Estimates, from a fitted model

ML-estimated Young's modulus [gigapascals]
PdRu 283
Ta2Yb3C2As3 133
Ti0.02Nb0.98C 476
Tm2MgSi2 155
SnGeMo 234
LaSc2NbO7 197
Dy3Ti2 59
HfBr2 53
Sb0.15P0.85 57
Eu3.85Y0.15F6O 86
Mg0.73In0.27 47.9
Ba9PBi33 37.3
Ta2SnC 222
Sc0.03Hf0.97N0.964 407
Ti0.76Zr0.24B2 555
In5N6 153
Ir2N2O 287
HfPt4 262
Fe3.3Au0.95Pt0.05 139
Ti0.91V0.09C 462
Ba0.5Gd0.5B6 312
Sn0.981In0.019O2 257
ErAs2 117
LiHfON 233
HoMn9.77V2.23 176
Nb2.61Mn0.39 117
LiVSiNi2 173
Ti0.2225Ir0.6675B2 366
GaTi3SiO 242
Hf2V3C4N 405
Al(CoB)2 294
Zr1.5Ti3.5Sb3 138